Surrogate-model predictions

estimated HSE06 predicts that W in place of one Hf atom beside a Nb_Hf substitution in monoclinic HfO2 (P21/c) has a complex binding energy for total charge +1 of 0.05 eV.

surrogate HSE06 gives the nearest-neighbour configuration of Sn occupying one C site and an empty Si lattice site in 4H-SiC a binding energy (positive if they attract) (Sn_C(+2) + v_Si(0) → Sn_C–v_Si(+2)) of 4.95 eV.

ML-estimated HSE06 predicts that an extra, interstitial hydrogen atom beside phosphorus substituting for carbon in diamond has a pair binding energy for a Fermi level at the conduction band's bottom of 1 eV.

ML-HSE06 gives a nearest-neighbor pair of a Cl interstitial and substitutional Sn on the Al sublattice in wurtzite AlN a binding energy for Sn_Al(+1) + Cl_i(-1) → Sn_Al–Cl_i(0) of 0.94 eV.

ML-HSE06 gives a complex of Nb replacing an In atom and Ti replacing an In atom in bixbyite In2O3 (Ia-3) a binding energy with the Fermi level at the conduction band's bottom of -0.5 eV.

ML-HSE06 predicts that one F atom in an interstitial position paired with a single Ag atom replacing Zn at nearest-neighbour distance in zincite (ZnO) has a defect-pair binding energy for Ag_Zn(0) + F_i(+1) → Ag_Zn–F_i(+1) of 0.51 eV.

ML-estimated HSE06 gives the As_Y-Lu_Y pair in cubic Y2O3 a defect-pair binding energy for As_Y(-4) + Lu_Y(0) → As_Y–Lu_Y(-4) of 0.21 eV.

ML-HSE06 gives C on N's site next to Li on Si's site in β-Si3N4 a fixed-charge binding energy (q = +1) of 3.2 eV.